Surrogate-model predictions

Gd$_{2}$BiO$_{2}$(001) [I4/mmm]/SrS$_{2}$(100) [I4/mcm] interface; estimated r2SCAN+rVV10 (remark: this method failed a lab check: work of separation); work of separation W$_{sep}$: 2.95 J/m^2
WSe$_{2}$(0001) [P6$_{3}$/mmc]/CaO$_{2}$(001) [I4/mmm] interface; estimated r2SCAN+rVV10; work of separation W$_{sep}$: 0.34 J/m^2
W(110) [Im-3m]/WSi$_{2}$(001) [I4/mmm] interface; estimated r2SCAN+rVV10; work of separation W$_{sep}$: 4.84 J/m^2
LaS(100) [Fm-3m]/Ti(10-11) [P6$_{3}$/mmc] interface; estimated r2SCAN+rVV10; work of separation W$_{sep}$: 1.91 J/m^2
Si$_{3}$N$_{4}$(10-10) [P31c]/Sr$_{2}$Ta$_{2}$O$_{7}$(010) [Cmcm] interface; estimated r2SCAN+rVV10; work of separation W$_{sep}$: 1.86 J/m^2
Fe$_{4}$N(111) [Pm-3m]/LaPt$_{2}$(111) [Fd-3m] interface; estimated r2SCAN+rVV10; work of separation W$_{sep}$: 3.04 J/m^2
MgGeP$_{2}$(110) [I-42d]/GeF$_{2}$(100) [P2$_{1}$2$_{1}$2$_{1}$] interface; estimated r2SCAN+rVV10; work of separation W$_{sep}$: 0.74 J/m^2
Ca$_{2}$Ta$_{2}$O$_{7}$(100) [Fd-3m]/BaTiF$_{6}$(10-10) [R-3m] interface; estimated r2SCAN+rVV10; work of separation W$_{sep}$: 0.77 J/m^2
Ba$_{3}$In$_{2}$O$_{6}$(001) [I4/mmm]/CaIn$_{2}$P$_{2}$(10-10) [P6$_{3}$/mmc] interface; estimated r2SCAN+rVV10; work of separation W$_{sep}$: 0.86 J/m^2
W(110) [Im-3m]/YSi$_{2}$(11-20) [P6/mmm] interface; estimated r2SCAN+rVV10; work of separation W$_{sep}$: 3.46 J/m^2
InP(100) [F-43m]/ZnAl$_{2}$Te$_{4}$(100) [I-4] interface; estimated r2SCAN+rVV10; work of separation W$_{sep}$: 1.26 J/m^2
Hf-terminated SrHfO$_{3}$(101)–Zn(0001) interface; estimated r2SCAN+rVV10 (remark: this method failed a lab check: a work of adhesion's change between two substrates); work of separation W$_{sep}$: 0.83 J/m^2
FeRh(110) [Pm-3m]/Bi$_{4}$Ge$_{3}$O$_{12}$(110) [I-43d] interface; estimated r2SCAN+rVV10 (remark: this method failed a lab check: work of separation); work of separation W$_{sep}$: 1.65 J/m^2
RuSi(110) [P2$_{1}$3]/SrSnO$_{3}$(001) [Pnma] interface; estimated r2SCAN+rVV10; work of separation W$_{sep}$: 2.1 J/m^2
R-3c GaF3(11-20) on P21/c ZrO2(110); estimated r2SCAN+rVV10; work of separation W$_{sep}$: 1.75 J/m^2
TaAs(001) [I4$_{1}$md]/YB$_{4}$(001) [P4/mbm] interface; estimated r2SCAN+rVV10; work of separation W$_{sep}$: 3.29 J/m^2
I4/m Ti5Te4(110) on I41/amd ScPO4(110); estimated r2SCAN+rVV10 (remark: this method failed a lab check: work of separation); work of separation W$_{sep}$: 0.42 J/m^2
BaMoO$_{3}$(100) [Pm-3m]/W$_{2}$B(211) [I4/mcm] interface; estimated r2SCAN+rVV10; work of separation W$_{sep}$: 3.01 J/m^2
P42/mnm MoO2(001) on Fm-3m Ni(110); estimated r2SCAN+rVV10; work of separation W$_{sep}$: 2.2 J/m^2
PdSb$_{2}$(110) [Pa-3]/RuSb$_{2}$(010) [Pnnm] interface; estimated r2SCAN+rVV10 (remark: this method failed a lab check: work of separation); work of separation W$_{sep}$: 1.57 J/m^2
ScAl$_{3}$(100) [Pm-3m]/LaLuO$_{3}$(001) [Pnma] interface; estimated r2SCAN+rVV10 (remark: this method failed a lab check: work of separation); work of separation W$_{sep}$: 1.71 J/m^2
Fm-3m ScSb(100) on Fm-3m ThGe(100); estimated r2SCAN+rVV10; work of separation W$_{sep}$: 1.76 J/m^2
Zn(0001) [P6$_{3}$/mmc]/Pd$_{4}$Se(001) [P-42$_{1}$c] interface; estimated r2SCAN+rVV10; work of separation W$_{sep}$: 3.32 J/m^2
TiSi$_{2}$(010) [Fddd]/Mg(10-11) [P6$_{3}$/mmc] interface; estimated r2SCAN+rVV10; work of separation W$_{sep}$: 1.78 J/m^2
Tm(10-10) [P6$_{3}$/mmc]/Ni$_{2}$Ge(100) [Pnma] interface; estimated r2SCAN+rVV10; work of separation W$_{sep}$: 3.58 J/m^2
Fe$_{2}$B(001) [I4/mcm]/Ta$_{2}$AlC(0001) [P6$_{3}$/mmc] interface; estimated r2SCAN+rVV10; work of separation W$_{sep}$: 5.58 J/m^2
Y$_{5}$Si$_{3}$(10-10) [P6$_{3}$/mcm]/LiGa(110) [Fd-3m] interface; estimated r2SCAN+rVV10; work of separation W$_{sep}$: 1.86 J/m^2
Pmmn Cu3Sn(100) on P-31m Ta2N(0001); estimated r2SCAN+rVV10; work of separation W$_{sep}$: 3.72 J/m^2
TmAu(110) [Pm-3m]/Sr$_{2}$SnS$_{4}$(010) [Ama2] interface; estimated r2SCAN+rVV10 (remark: this method failed a lab check: work of separation); work of separation W$_{sep}$: 1.22 J/m^2
IrGe(001) [Pnma]/La$_{4}$Ti$_{3}$O$_{12}$(10-14) [R-3] interface; estimated r2SCAN+rVV10 (remark: this method failed a lab check: work of separation); work of separation W$_{sep}$: 1.21 J/m^2
MoO$_{2}$(001) [P4$_{2}$/mnm]/Sr$_{3}$GeO(010) [Pnma] interface; estimated r2SCAN+rVV10 (remark: this method failed a lab check: work of separation); work of separation W$_{sep}$: 2.05 J/m^2
CuAu$_{3}$(100) [Pm-3m]/CdS(100) [F-43m] interface; estimated r2SCAN+rVV10 (remark: this method failed a lab check: work of separation); work of separation W$_{sep}$: 1.75 J/m^2